PuRbS$_{2}$ in R$\bar{3}$m, no. 166 by ML-r2SCAN+rVV10 => formation energy -1.97 eV atom⁻¹
Gd(SeO3)I in Pnma by ML-r²SCAN => average LTC at 300 K excluding isotope scattering, from r2SCAN Boltzmann transport calculations 1.29 W/(m·K)